Values estimated by a neural network for materials that may not exist (not first-principles results)

With ML-r2SCAN with HSE06 band edges, we obtain for VPt on AlGaSb2(001) (remark: this method failed a lab check) a barrier height Φ_Bn of 0.58 eV.
With ML-r2SCAN with HSE06 band edges, we obtain for Ni3Sn4 on 3C-SiC(001) (remark: this method failed a lab check) a barrier height Φ_Bn of 0.69 eV.
With ML-r2SCAN with HSE06 band edges, we obtain for Co₂Si on a β-Ga₂O₃(2̄01) substrate (remark: this method failed a lab check) a barrier height Φ_Bn of 0.10 eV.
Calculations on Ni2In on Ge(111) with ML-r2SCAN with HSE06 band edges (remark: this method failed a lab check) yield a barrier height Φ_Bn of 0.60 eV.
Calculations on ZrBi on BeTe(110) with ML-r2SCAN with HSE06 band edges (remark: this method failed a lab check) yield a barrier height Φ_Bn of 1.55 eV.
With ML-r2SCAN with HSE06 band edges, we obtain for Hf₅Si₃ on an AlGaN₂(101̄0) substrate (remark: this method failed a lab check) a barrier height Φ_Bn of 1.45 eV.
With ML-r2SCAN with HSE06 band edges, we obtain for Nb3Ga on InP(001) (remark: this method failed a lab check) a barrier height Φ_Bn of 0.35 eV.
Calculations on IrGa on a GaSb(110) substrate with ML-r2SCAN with HSE06 band edges (remark: this method failed a lab check) yield a barrier height Φ_Bn of 0.32 eV.
Calculations on PtSn₄ on a Ga₂AsSb(110) substrate with ML-r2SCAN with HSE06 band edges (remark: this method failed a lab check) yield a barrier height Φ_Bn of 0.25 eV.
Calculations on AgZn on an AlN(101̄0) substrate with ML-r2SCAN with HSE06 band edges (remark: this method failed a lab check) yield a barrier height Φ_Bn of 2.88 eV.
Calculations on NbAl₃ on a ZnO(0001̄) substrate with ML-r2SCAN with HSE06 band edges (remark: this method failed a lab check) yield a barrier height Φ_Bn of -0.23 eV.
With ML-r2SCAN with HSE06 band edges, we obtain for NiSi on a H-terminated diamond(100) substrate (remark: this method failed a lab check) a barrier height Φ_Bn of 4.91 eV.
Calculations on Mo on AlN(000-1) with ML-r2SCAN with HSE06 band edges (remark: this method failed a lab check) yield a barrier height Φ_Bn of 2.49 eV.
With ML-r2SCAN with HSE06 band edges, we obtain for VNi₂Ga on an AlN(0001) substrate (remark: this method failed a lab check) a barrier height Φ_Bn of 2.40 eV.
Calculations on Hf₄CuSi₄ on a N-terminated diamond(110) substrate with ML-r2SCAN with HSE06 band edges (remark: this method failed a lab check) yield a barrier height Φ_Bn of 2.62 eV.
Calculations on Ta₂B on a 4H-SiC(0001̄) substrate with ML-r2SCAN with HSE06 band edges (remark: this method failed a lab check) yield a barrier height Φ_Bn of 1.28 eV.